Rough figures, taken from calculations and perturbed at random.

The approximate DFT (r2SCAN) functional places the segregation energy (from the interior of Si) for O as an interstitial at the interface of Si0.75Ge0.25 on Si(001) (0.84×10¹⁴ per cm²) (remark: the alloy is an ordered stand-in; a nearly equal site gives another shift) at -0.1 eV.
This section concerns the Zn–Cd complex (Zn_Ga–Cd_Ga) in zinc-blende gallium phosphide, whose binding energy (positive if they attract) (between neutral defects) in approximate hybrid DFT (HSE06) is -0.18 eV.
When Co2Si(001) (Pnma) on Ta2C(01-11) (P-3m1) is treated with approximate r2SCAN+rVV10, the work of separation is about 4.41 J/m².
Applied to the Bi-on-As substitutional defect at the interface of AlAs on (001)-oriented GaAs (1.56×10¹⁴/cm²), approximate DFT (r2SCAN) gives the segregation energy (from the interior of AlAs) as -0.4 eV.
Q: What is the approximate PBE0 binding energy (positive if they attract) (F_O(+1) + v_Hf(0) → F_O–v_Hf(+1)) for the vacancy–F complex (v_Hf–F_O) in monoclinic hafnia (#14) (remark: the host may rearrange around F_O–v_Hf(+1); the host may rearrange around v_Hf(0))? A: about 0.2 eV.
What does approximate hybrid DFT (HSE06) give for the transition level above valence band (+2/+1) of the vacancy–Ge complex (v_Si–Ge_Si) in diamond cubic silicon? about 0.56 eV.
Approximate hybrid DFT (HSE06) | the Sr–F complex (Sr_Hf–F_O) in monoclinic hafnia (remark: the host may rearrange around Sr_Hf(0)) | binding energy (positive if they attract) (between neutral defects) | about 5.17 eV
For Cl_i at the In0.5Al0.5As/InP(001) heterointerface (1.43×10¹⁴/cm²) (remark: a nearly equal site gives another shift), we find the approximate hybrid DFT (HSE06) shift of the band offsets (In0.5Al0.5As less InP) to be about -0.04 eV.
